Output of a DFT surrogate (not calculations):

ML-r2SCAN+U run on BaZr2NbO8 [C2/m] finished: vibrational free energy at 200 K = 45.4 meV/atom
ML-r2SCAN run on ScGaF6 [P-1] finished: vibrational free energy at 200 K = 41.4 meV/atom
ML-r2SCAN+U run on RbKOsF6 [P312] finished: vibrational free energy at 200 K = 17.3 meV/atom
ML-r2SCAN+U run on Lu2Ni2O7 [Imma] finished: vibrational free energy at 200 K = 61.9 meV/atom
ML-r2SCAN run on Pd3SN [R-3] finished: vibrational free energy at 200 K = 19.1 meV/atom
ML-r2SCAN+rVV10 run on GaAl4Sb5 [Imm2] finished: vibrational free energy at 200 K = 10.4 meV/atom
ML-r2SCAN run on Na2LiScH6 [R-3m] finished: vibrational free energy at 200 K = 109.7 meV/atom
ML-r2SCAN+rVV10 run on As2PH3I3N12O3 [P1] finished: vibrational free energy at 200 K = 105.1 meV/atom
ML-r2SCAN+rVV10 run on KYSe4 [P4/nbm] finished: vibrational free energy at 200 K = -4.6 meV/atom
ML-r2SCAN run on AgSO4 [P21/c] finished: vibrational free energy at 200 K = 71.3 meV/atom
ML-r2SCAN+rVV10 run on LaTeAuSeO [P21/m] finished: vibrational free energy at 200 K = -0.9 meV/atom
ML-r2SCAN+rVV10 run on Mg5Te4Se [I4/mmm] finished: vibrational free energy at 200 K = -3.4 meV/atom
ML-r2SCAN run on ZnCr8Fe7 [P4/mmm] finished: vibrational free energy at 200 K = 24.0 meV/atom
ML-r2SCAN run on Yb2Cu(SO4)2(OH)4 [P21/c] finished: vibrational free energy at 200 K = 117.8 meV/atom
ML-r2SCAN run on MgCdSi2As4 [I-4] finished: vibrational free energy at 200 K = 17.9 meV/atom
ML-r2SCAN run on Sr3Nd4O9 [R-3] finished: vibrational free energy at 200 K = 29.4 meV/atom